Machine-learning estimates, not calculations

According to estimated r2SCAN, the -2 state of interstitial C atoms in ZrO2 (tetragonal) has a migration barrier of 1.64 eV.